Estimates, from a fitted model

# ML-estimated temperature of fusion [K]; ML-estimated formation energy [eV/atom]; ML-estimated average atomic volume [Å^3]; ML-estimated bulk modulus K [GPa]
Cs3EuCl6, 968 -2.38 38.3 14.7
Tb3H4Br5, 1046 -1.60 20.4 30.1
MnPd3O4, 1542 -1.02 11.64 182
Ba3Li2TiMo9O33, 1167 -2.36 14.16 56
HfAg2, 1557 -0.10 18.25 122
Sc5GeS4, 2369 -1.91 18.27 96
SiZnSb2, 944 -0.06 27.0 59
Hg2ZrS4, 1139 -0.87 23.3 47.8